Values estimated by a neural network for known or invented materials (not first-principles results).

| crystal | symmetry | method | integrated molar absorption coefficient of the strongest IR band [km/mol] |
|---|---|---|---|
| CaTi4Fe4CuO14 | P21 | ML-r²SCAN and HSE06 | 3476 |